Estimated by a model fitted to DFT

{"formula": "P21/c Co2Al9(001) on P42/mnm CrO2(110)", "xc": "ML-estimated r²SCAN+rVV10", "W_sep [J m-2]": 3.05}
{"formula": "MoO2(10-1) (P21/c)/YScO3(110) (Pnma)", "xc": "ML-estimated r²SCAN+rVV10", "remark": "this method failed a lab check: work of separation", "W_sep [J m-2]": 2.01}
{"formula": "Pd2B(110) (Pnnm)/TlI(001) (Cmcm)", "xc": "ML-estimated r²SCAN+rVV10", "remark": "this method failed a lab check: work of separation", "W_sep [J m-2]": 0.99}
{"formula": "Pd3S(001) (Cmcm)/ScRh3(100) (Pm-3m)", "xc": "ML-estimated r²SCAN+rVV10", "W_sep [J m-2]": 3.37}